Crystal	Symmetry	Theory	Predicted VBM–CBM gap [eV]
Pu3Ag5BiPd3Cl30	P2	ML-r2SCAN+rVV10	0.00
Ni2SiTe4	P3m1, #156	ML-r2SCAN+rVV10	0.00
Yb2CeSi4Pt4	Pnma	ML-r²SCAN	0.00
ThHf2Se6	P-31m	ML-r2SCANh	2.11
ZrNpBa2O6	Fm-3m, #225	ML-r²SCAN	1.59
La2Mg4RuPd	Amm2	ML-r²SCAN	0.00
Ti13Ta4O4N15	P-3m1	ML-r²SCAN	0.00
Au3BiCd3AlCa3	Pnma, #62	ML-r²SCAN	0.00